Machine-learning estimates, not calculations

compound; functional; work of separation [J/m²]
Tm(10-11) [P6_3/mmc] on Ru(10-10) [P6_3/mmc]; surrogate r2SCAN+rVV10; 4.45
Mg3Sb2(0001) [P-3m1] on ScF3(110) [Pm-3m]; surrogate r2SCAN+rVV10; 0.74